Er6MnSb2 (C2/m) by ML-r²SCAN => modulus of rigidity 38.0 GPa
Li3NbCuSb2AsO12 (Pm) by ML-r²SCAN => modulus of rigidity 67 GPa
CH3CeO7S (P41) by ML-r²SCAN+U => modulus of rigidity 23.8 GPa
BaLaCoRuO6 (P21) by ML-r²SCAN+U => modulus of rigidity 59 GPa
GeSiON2 (P21) by ML-r²SCAN => modulus of rigidity 80 GPa
ordered GaTe0.5Se0.5 (P63mc) by ML-r²SCAN => modulus of rigidity 14.2 GPa
Pd2Pt3Sc2Bi4 (R-3m) by ML-r²SCAN => modulus of rigidity 28.3 GPa
CaLa3Fe4Ag8 (Cmcm) by ML-r²SCAN => modulus of rigidity 24.0 GPa
Ra2(PO4)I (P21/c) by ML-r²SCAN => modulus of rigidity 16.1 GPa
Y3NiZn (P-1) by ML-r²SCAN => modulus of rigidity 18.3 GPa
Ba3Pt2Zn2 (Immm) by ML-r²SCAN => modulus of rigidity 13.7 GPa
Tb2SmIn3Ag12 (P1) by ML-r²SCAN => modulus of rigidity 29.3 GPa
RbMn21Co7N29 (P4/mmm) by ML-GGA-PBEsol => modulus of rigidity 107 GPa
GeTeS (P21/c) by ML-r²SCAN => modulus of rigidity 7.5 GPa
Ba8AsP3H3Au (Pm-3m) by ML-r²SCAN+rVV10 => modulus of rigidity 24.2 GPa
LaAgPb (P63mc) by ML-r²SCAN => modulus of rigidity 34.4 GPa